Neural-network predictions (not calculations).

At the ML-DFT-r2SCAN level, Ra2InSbTe3O9 (space group Fm-3m) shows an electron Frohlich coupling of 2.9. According to ML-DFT-r2SCAN, C2H6N4S (space group P-1) has a reflectance below the gap of 0.067. At the ML-r²SCAN+U level, Rb4UPaTe10 (space group C2/m) shows a hole density of states mass of 2.8 m_e. According to ML-DFT-r2SCAN, Hf2Cd3Cu (space group R-3m) has a hydrostatic bulk modulus of 107 GPa. According to ML-r²SCAN+rVV10, NiIn2Se4 (space group P-3m1) has a largest atomic moment of 1.4 μB. At the ML-DFT-r2SCAN level, AuYAg4 (space group Cmmm) shows a daylight through a 10 nm film of 36 %. According to ML-r²SCAN+rVV10, Fm-3m PbTe(110) on C2/m AlWO4(20-1) has an interface dipole of -0.9 eV. According to ML-DFT-r2SCAN, Co4Rh3Pt (space group Fmm2) has a resistivity times mean free path of 9 ×10⁻¹⁶ Ω m². According to ML-r²SCAN+U shifted to the HSE06 gap, NiV5(AsO4)6 (space group P-1) has a birefringence at long wavelengths of 0.20. According to ML-DFT-r2SCAN, Pd2SnPt (space group P4/mmm) has a width of hyperbolic range of 0.00 eV. According to ML-r²SCAN+rVV10, skutterudite-type NiSb3 has a volume of 24 Å³/atom. According to ML-DFT-r2SCAN, Hf4VN (space group P2/m) has a reflectance (450 nm) of 47 %. According to ML-r²SCAN+SOC, GeV3O9 (space group P4/ncc) has a conduction spin splitting of 0 meV. At the ML-DFT-r2SCAN level, NaSmP4O12 (space group C2/c) (at 300 K) shows a four phonon percent of heat carrying phonons scattering of 17. At the ML-r²SCAN+rVV10 level, Sc2SrYS4 (space group P-43m) shows a longitudinal sound speed of 6.1 km/s. At the ML-r²SCAN+U+rVV10 level, LiBaCrI6 (space group P-31c) shows a density of 4.5 g/cm³.